Output of a DFT surrogate for materials that may not exist (not calculations):

With ML-r2SCAN, we obtain for SrZnO2 [P4/nmm] a hole mass of 1.12 m_e.
With ML-r²SCAN+U, we obtain for IrMoNbO6 [P4_2nm] a hole mass of 2.81 m_e.
With ML-r2SCAN, we obtain for Ra2Mn2OSe2F2 [I4/mmm] a hole mass of 2.18 m_e.
With ML-r2SCAN, we obtain for ordered Rb0.5Li0.5NH2SO3 [P-1] a hole mass of 18.6 m_e.
With ML-r²SCAN+rVV10, we obtain for AsBi2S9Sr3 [P2_1/c] a hole mass of 2.10 m_e.
With ML-r2SCAN, we obtain for AtBaFeO6 [P312] a hole mass of 10.5 m_e.
With ML-r²SCAN+rVV10, we obtain for P2PdS8 [P-1] a hole mass of 2.14 m_e.
Calculations on Rb2ZnF6 [C2/m] with ML-r²SCAN+U yield a hole mass of 8.5 m_e.